Estimated by a model fitted to DFT

When Pmmn RuB2(100) on Pm-3m YMg(111) is calculated with surrogate r2SCAN+rVV10, the work of separation per unit area is 3.35 J/m^2.
We ran surrogate r2SCAN+rVV10 on Sc$_3$InN(110) with a Mo$_3$B$_2$(100) overlayer and found that its work of separation per unit area is 3.02 J/m^2.